{"compound": "amorphous hafnium boron aluminum oxynitride (Hf0.64B0.24Al0.12O0.746N0.716)", "method": "ML-r2SCAN+rVV10", "remark": "a learned potential made the glass", "density [g/cm³]": 7.96}